Estimates for ideal, clean interfaces

We ran estimated r2SCAN+rVV10 on Cu (110) (Fm-3m)/CaAg (111) (Cmcm) and found that its work of separation per unit area is 2.22 J/m^2.
When I4/mcm TiSb2(110) on P-6m2 NbN(10-10) is calculated with estimated r2SCAN+rVV10, the work of separation per unit area is 2.02 J/m^2.
When I-42d AgGaSe2(101) on Pm-3m BaSnO3(110) is calculated with estimated r2SCAN+rVV10, the work of separation per unit area is 0.7 J/m^2.
When I4/mmm TiAl3(101) on P21/c LaVO4(001) is calculated with estimated r2SCAN+rVV10 (remark: this method failed a lab check: work of separation), the work of separation per unit area is 1.54 J/m^2.
When Na<sub>2</sub>Se (110) (Fm-3m)/YNbO<sub>4</sub> (010) (C2/c) is calculated with estimated r2SCAN+rVV10, the work of separation per unit area is 0.44 J/m^2.
When Mg<sub>3</sub>Nb<sub>6</sub>O<sub>11</sub> (0001) (P-3m1)/FeAs<sub>2</sub> (001) (Pnnm) is calculated with estimated r2SCAN+rVV10, the work of separation per unit area is 1.43 J/m^2.
When AgYTe<sub>2</sub> (001) (P-42<sub>1</sub>m)/IrF<sub>3</sub> (10-14) (R-3c) is calculated with estimated r2SCAN+rVV10, the work of separation per unit area is 2.23 J/m^2.
When SnO<sub>2</sub> (101) (P4<sub>2</sub>/mnm)/SiSe<sub>2</sub> (100) (Ibam) is calculated with estimated r2SCAN+rVV10, the work of separation per unit area is 0.3 J/m^2.